Estimates from a network trained on simulations for known or invented materials

amorphous Si26Se55As19 / ML-HSE06 hybrid DFT (remark: a learned potential made the glass) / predicted energy gap excluding band tails 2.66 eV
a-Si31.1Ta3.3Mg1.8O47.2N16.6 / ML-r2SCAN meta-GGA (remark: a learned potential made the glass) / predicted band gap Eg including band-tail states 2.71 eV
amorphous germanium-silicon-arsenic-sulfur (4 at.% Ge, 10 at.% Si, 19 at.% As and 67 at.% S) / ML-HSE06 hybrid DFT (remark: a learned potential made the glass) / predicted energy gap excluding band tails 3.08 eV
a-Si30.8Y7.7O38.1N23.4 / ML-r2SCAN meta-GGA (remark: a learned potential made the glass) / predicted band gap Eg including band-tail states 3.55 eV
amorphous Ge25As16S59 / ML-HSE06 hybrid DFT (remark: a learned potential made the glass) / predicted energy gap excluding band tails 2.75 eV
a-Mg24Si15.3Ti2.1O58.7 / ML-r2SCAN meta-GGA (remark: a learned potential made the glass) / predicted band gap Eg including band-tail states 3.56 eV
a-Si18.5Y15.2Sc2.5O63.7 / ML-HSE06 hybrid DFT (remark: a learned potential made the glass) / predicted band gap Eg including band-tail states 5.73 eV
a-Si21.7Al11.2Y3.9Ti1.9O44.1N17.2 / ML-HSE06 hybrid DFT (remark: a learned potential made the glass) / predicted band gap Eg including band-tail states 3.76 eV
a-Al25Si10.2La2.7O62 / ML-HSE06 hybrid DFT (remark: a learned potential made the glass) / predicted band gap Eg including band-tail states 5.50 eV
a-Mg21.7Si17.7Sr4.9O43.5N12.3 / ML-r2SCAN meta-GGA (remark: a learned potential made the glass) / predicted band gap Eg including band-tail states 3.22 eV
a-Si23.3Sr18.3O45.6N12.9 / ML-r2SCAN meta-GGA (remark: a learned potential made the glass) / predicted band gap Eg including band-tail states 3.28 eV
a-Al30.5Si6.9La1.2O61.4 / ML-r2SCAN meta-GGA (remark: a learned potential made the glass) / predicted band gap Eg including band-tail states 4.21 eV
a-Sr15.7Si14.9Al6.4Sc3.2O59.8 / ML-HSE06 hybrid DFT (remark: a learned potential made the glass) / predicted band gap Eg including band-tail states 5.35 eV
amorphous As29Se71 / ML-HSE06 hybrid DFT (remark: a learned potential made the glass) / predicted energy gap excluding band tails 2.16 eV
amorphous aluminum-antimony-tellurium-selenium (7 at.% Al, 44 at.% Sb, 11 at.% Te and 38 at.% Se) / ML-HSE06 hybrid DFT (remark: a learned potential made the glass) / predicted energy gap excluding band tails 1.60 eV
amorphous Si26As26Se44Te4 / ML-HSE06 hybrid DFT (remark: a learned potential made the glass) / predicted energy gap excluding band tails 2.40 eV
a-Si21.4La10Al4.3O64.3 / ML-HSE06 hybrid DFT (remark: a learned potential made the glass) / predicted band gap Eg including band-tail states 5.76 eV
a-Ta18.1Si10.1La2.5O69.3 / ML-HSE06 hybrid DFT (remark: a learned potential made the glass) / predicted band gap Eg including band-tail states 4.93 eV
a-Si19.6Ta10.3Y4.5O53.8N11.8 / ML-HSE06 hybrid DFT (remark: a learned potential made the glass) / predicted band gap Eg including band-tail states 3.95 eV
amorphous Ta50Si38La6Mg6 oxide / ML-HSE06 hybrid DFT (remark: a learned potential made the glass) / predicted band gap Eg including band-tail states 4.97 eV
a-Si19.7Al11.9Sr5.6O62.8 / ML-HSE06 hybrid DFT (remark: a learned potential made the glass) / predicted band gap Eg including band-tail states 5.57 eV
amorphous Y43Si41Ti16 oxynitride with 20% N / ML-HSE06 hybrid DFT (remark: a learned potential made the glass) / predicted band gap Eg including band-tail states 3.69 eV
amorphous As44Sb12Si44 / ML-HSE06 hybrid DFT (remark: a learned potential made the glass) / predicted energy gap excluding band tails 1.73 eV
a-Si23.8La6.5Ti4.1O65.6 / ML-r2SCAN meta-GGA (remark: a learned potential made the glass) / predicted band gap Eg including band-tail states 3.52 eV